Machine-learning estimates (not calculations):

Calculations on Nd₆N₃S₄Cl (space group C2/m) with ML-HSE06 hybrid DFT (remark: 4f levels left out) yield an estimated bandgap energy of 2.24 eV.
With ML-HSE06 hybrid DFT, we obtain for Ba₈SiMo₁₂S₃₃O₈ (space group P1) an estimated bandgap energy of 1.86 eV.
With ML-HSE06 hybrid DFT, we obtain for ZrPS (space group Cc) an estimated bandgap energy of 0.08 eV.
With ML-HSE06 hybrid DFT, we obtain for GeTe₄As₃Pb₄Se₄ (space group P-1) an estimated bandgap energy of 0.91 eV.